Estimated by a model fitted to DFT

We ran surrogate r2SCAN+rVV10 on Au2O3(010) [Fdd2]/Cs2PbCl6(110) [Fm-3m] and found that its work of separation is 0.67 J/m².
We ran surrogate r2SCAN+rVV10 on IrAs3(110) [Im-3]/CuI(110) [F-43m] and found that its work of separation is 0.95 J/m².
We ran surrogate r2SCAN+rVV10 on P63/mcm Nb5N6(0001) on P63/mmc V2GaC(0001) and found that its work of separation is 2.41 J/m².
When Ta4N5(001) [I4/m]/BiF3(010) [Pnma] is calculated with surrogate r2SCAN+rVV10 (remark: this method failed a lab check: work of separation), the work of separation is 1.66 J/m².
When Nb3Pt(110) [Pm-3n]/ScPtSb(110) [F-43m] is calculated with surrogate r2SCAN+rVV10 (remark: this method failed a lab check: work of separation), the work of separation is 2.97 J/m².
When InTaO4(010) [P2/c]/CaMg2N2(10-11) [P-3m1] is calculated with surrogate r2SCAN+rVV10, the work of separation is 1.32 J/m².
When HfSiS(001) [P4/nmm]/Au(100) [Fm-3m] is calculated with surrogate r2SCAN+rVV10, the work of separation is 0.85 J/m².
When Pm-3m TmAu(100) on I41/a SrWO4(001) is calculated with surrogate r2SCAN+rVV10 (remark: this method failed a lab check: work of separation), the work of separation is 1.6 J/m².
We ran surrogate r2SCAN+rVV10 on NbAs(101) [I41md]/Cs2O(0001) [R-3m] (remark: this method failed a lab check: work of separation) and found that its work of separation is 0.75 J/m².
We ran surrogate r2SCAN+rVV10 on Ni(111) on Zr-ended Zr2SnC(0001) (211 MAX structure) (remark: this method has passed no lab check, and failed one on pairs that react) and found that its work of separation is 4.82 J/m².
When PtTe2(0001) [P-3m1]/NbIr(110) [P4/mmm] is calculated with surrogate r2SCAN+rVV10, the work of separation is 2.13 J/m².
When NiSb(10-11) [P63/mmc]/Dy(10-11) [P63/mmc] is calculated with surrogate r2SCAN+rVV10, the work of separation is 3.15 J/m².